Machine-learning estimates, not calculations

compound & functional & remark & work of separation [J/m²] \\
\hline
hexagonal Dy(10-10) with a tetragonal MoSi2(101) overlayer & ML-predicted r2SCAN+rVV10 & - & 3.6 \\
cubic SrSe(100) with a cubic V3Sn(100) overlayer & ML-predicted r2SCAN+rVV10 & this method failed a lab check: work of separation & 1 \\
cubic Ag(110) with a cubic LuRh2(110) overlayer & ML-predicted r2SCAN+rVV10 & - & 3.1 \\
orthorhombic Sr3Sn2O7(100) with a cubic HfIr3(100) overlayer & ML-predicted r2SCAN+rVV10 & this method failed a lab check: work of separation & 2.4 \\
tetragonal MnIr(110) with a cubic PdCu3(110) overlayer & ML-predicted r2SCAN+rVV10 & - & 3.7 \\
hexagonal BeO(11-20) with a hexagonal Sm(0001) overlayer & ML-predicted r2SCAN+rVV10 & this method failed a lab check: work of separation & 1.1 \\
cubic Rb2PbCl6(111) with a cubic LiGa(111) overlayer & ML-predicted r2SCAN+rVV10 & this method failed a lab check: work of separation & 2 \\
I4/mmm Ba2SnO4(001) on F-43m AlP(110) & ML-predicted r2SCAN+rVV10 & - & 0.8 \\
Fm-3m Pt(100) on Pm-3m TbZn(110) & ML-predicted r2SCAN+rVV10 & - & 4.8 \\
hexagonal Os(10-10) with a cubic TiW(110) [bcc (110)] overlayer & ML-predicted r2SCAN+rVV10 & - & 6.1 \\
tetragonal ZnSiAs2(100) with a cubic ScPd3(100) overlayer & ML-predicted r2SCAN+rVV10 & this method failed a lab check: work of separation & 2.2 \\
Im-3m W(100) on P6/mmm TaB2(10-11) & ML-predicted r2SCAN+rVV10 & - & 4.5 \\
tetragonal Cs2HgO2(001) with a tetragonal TiSb2(101) overlayer & ML-predicted r2SCAN+rVV10 & this method failed a lab check: work of separation & 0.3 \\
rhombohedral LiPb(11-20) with an orthorhombic Pt3Ge2(100) overlayer & ML-predicted r2SCAN+rVV10 & - & 2.2 \\
tetragonal NbGa3(001) with a trigonal SiTe2(01-11) overlayer & ML-predicted r2SCAN+rVV10 & - & 1.6 \\
rhombohedral B6P(10-11) with a hexagonal NiAs(10-10) overlayer & ML-predicted r2SCAN+rVV10 & this method failed a lab check: work of separation & 2.6 \\
tetragonal MoSi2(101) with a tetragonal NbRu(101) overlayer & ML-predicted r2SCAN+rVV10 & - & 4.4 \\
tetragonal TiSb2(101) with a hexagonal ScB2(0001) overlayer & ML-predicted r2SCAN+rVV10 & - & 2.8 \\
orthorhombic K2Se3(010) with an orthorhombic SrRuO3(010) overlayer & ML-predicted r2SCAN+rVV10 & this method failed a lab check: work of separation & 1.3 \\
cubic LuRh2(111) with a tetragonal NbGa3(001) overlayer & ML-predicted r2SCAN+rVV10 & - & 3.9 \\
hexagonal Ti5Si3(0001) with a tetragonal NbIr(101) overlayer & ML-predicted r2SCAN+rVV10 & - & 4.4 \\
cubic HoS(100) with a hexagonal Tc(10-10) overlayer & ML-predicted r2SCAN+rVV10 & - & 2.4 \\
cubic ZnAl2O4(111) with a cubic Pd(111) overlayer & ML-predicted r2SCAN+rVV10 & this method failed a lab check: work of separation & 2.5 \\
Ag(001)–PbWO4(101) (scheelite type) interface & ML-predicted r2SCAN+rVV10 & this method failed a lab check: a work of adhesion's change between two substrates & 0.6 \\
W(110) on ScPO4(100) (zircon structure) & ML-predicted r2SCAN+rVV10 & this method failed a lab check: a work of adhesion's change between two substrates & 1 \\
orthorhombic AlGaN2(010) [wurtzite (10-10)] with an orthorhombic Zn2SnO4(101) [spinel (111)] overlayer & ML-predicted r2SCAN+rVV10 & - & 2.2 \\
Ca(111)–ZrO2(110) (polar orthorhombic hafnia structure) interface & ML-predicted r2SCAN+rVV10 & this method failed a lab check: a work of adhesion's change between two substrates & 1.6 \\
Al(001)–Li2O(111) (antifluorite type) interface & ML-predicted r2SCAN+rVV10 & this method failed a lab check: a work of adhesion's change between two substrates & 0.5 \\
Pm-3m TmAu(110) on P4/ncc Sr3SiO5(110) & ML-predicted r2SCAN+rVV10 & this method failed a lab check: work of separation & 1.4 \\
cubic Na3OCl(100) with a cubic NdCd(100) overlayer & ML-predicted r2SCAN+rVV10 & this method failed a lab check: work of separation & 1.8 \\
tetragonal Ta2Si(112) with a cubic ScNi2(111) overlayer & ML-predicted r2SCAN+rVV10 & - & 5 \\
cubic YbPd(111) with a hexagonal Ti3AlC2(0001) overlayer & ML-predicted r2SCAN+rVV10 & - & 3.4 \\